Machine-learning estimates, not calculations

## beta-Si3N4 (P63/m), Ag on Si's site next to B on Si's site
surrogate HSE06 results
pair binding energy for Ag_Si′′′ + B_Si′ → (Ag_Si–B_Si)′′′′ (energy released on pairing): -1.27 eV

## silicon (Si), H_i–P_Si complex
ML-estimated HSE06 results
pair binding energy for P_Si• + H_i′ → (P_Si–H_i)× (energy released on pairing): 0.95 eV

## sapphire (alumina), Zr_Al–W_Al complex
ML-HSE06 results
pair binding energy for W_Al′′ + Zr_Al× → (W_Al–Zr_Al)′′ (energy released on pairing): 1.81 eV

## C-type Sc2O3, Na-on-Sc substitution neighboring a K-on-Sc substitution
surrogate HSE06 results
pair binding energy for neutral pair from neutral constituents (energy released on pairing): 1.47 eV

## polar orthorhombic hafnium oxide (Pca2_1, #29), complex of a vanadium interstitial and a Fe interstitial
ML-estimated HSE06 results
pair binding energy for Fe_i′′ + vanadium_i′′′ → (Fe_i–vanadium_i)′′′′′ (energy released on pairing): 0.04 eV

## gallium arsenide (GaAs), N_i–Li_i complex
ML-estimated HSE06 results
pair binding energy for Li_i• + N_i× → (Li_i–N_i)• (energy released on pairing): 0.38 eV

## wurtzite GaN (P63mc), C on Ga's site next to interstitial Ga
ML-estimated HSE06 results
pair binding energy for neutral pair from neutral constituents (energy released on pairing): 4.29 eV

## c-indium oxide, Ta_In–Ca_In complex
ML-predicted HSE06 results
pair binding energy for Ca_In× + Ta_In•• → (Ca_In–Ta_In)•• (energy released on pairing): 0.42 eV

## indium phosphide (InP), Sn_In–Ca_In complex
surrogate HSE06 results
pair binding energy for Ca_In′ + Sn_In• → (Ca_In–Sn_In)× (energy released on pairing): 0.3 eV

## rhombohedral lanthanum aluminate, Sr_La–P_Al complex
ML-estimated HSE06 results
pair binding energy for neutral pair from neutral constituents (energy released on pairing): 4.05 eV

## fluorite calcium fluoride, K_i–Ta_Ca complex
ML-HSE06 results
pair binding energy for neutral pair from neutral constituents (energy released on pairing): 1.89 eV

## zinc oxide (ZnO), Zr_Zn–Cl_O complex
ML-predicted HSE06 results
pair binding energy for Cl_O• + Zr_Zn•• → (Cl_O–Zr_Zn)••• (energy released on pairing): -1.27 eV

## germanium (Ge), Cu_i–C_Ge complex
ML-HSE06 results
pair binding energy for C_Ge× + Cu_i• → (C_Ge–Cu_i)• (energy released on pairing): 0.03 eV

## monoclinic zirconia (P2_1/c, #14), Si_O–As_Zr complex
ML-HSE06 results
pair binding energy for As_Zr• + Si_O•••••• → (As_Zr–Si_O)••••••• (energy released on pairing): 0 eV

## β-gallium oxide (C2/m, #12), Ni_i–Va_O complex
ML-predicted HSE06 results
pair binding energy for Fermi level at the host's own trapped hole's level (energy released on pairing): -2.8 eV

## 3C-SiC (F-43m), B on Si's site next to Cd on Si's site
ML-estimated HSE06 results
pair binding energy for neutral pair from neutral constituents (energy released on pairing): 0.87 eV

## cubic yttrium oxide (Ia-3, #206), Va_Y–Sc_Y complex
estimated HSE06 results
pair binding energy for Sc_Y× + Va_Y• → (Sc_Y–Va_Y)• (energy released on pairing): 0.53 eV

## HfZrO4 (Pc), B on Zr's site next to C on O's site, an ordered alloy
ML-predicted HSE06 results
pair binding energy for B_Zr′ + C_O•• → (B_Zr–C_O)• (energy released on pairing): 3.19 eV

## diamond (carbon), C_i–Br_C complex
estimated HSE06 results
pair binding energy for neutral pair from neutral constituents (energy released on pairing): 5.37 eV

## wurtzite AlN (P63mc), interstitial Fe next to interstitial H
ML-estimated HSE06 results
pair binding energy for Fe_i× + H_i′ → (Fe_i–H_i)′ (energy released on pairing): 0.32 eV

## monoclinic IGZO (InGaZnO4) (P2/m, #10), La_In–Ga_Zn complex, ordered alloy structure
ML-HSE06 results
pair binding energy for neutral pair from neutral constituents (energy released on pairing): 0.05 eV

## cadmium telluride (CdTe), Ni_Cd–Al_Cd complex
estimated HSE06 results
pair binding energy for Al_Cd• + Ni_Cd× → (Al_Cd–Ni_Cd)• (energy released on pairing): 0 eV

## cassiterite (tin dioxide), F_i–C_O complex
ML-HSE06 results
pair binding energy for C_O•••• + F_i′ → (C_O–F_i)••• (energy released on pairing): 1.99 eV